Surrogate-model predictions

formula; theory; work of separation [J/m²]
PrH2 (110) [Fm-3m]/PdCoO2 (01-12) [R-3m] stack; ML-estimated r2SCAN+rVV10; 2.3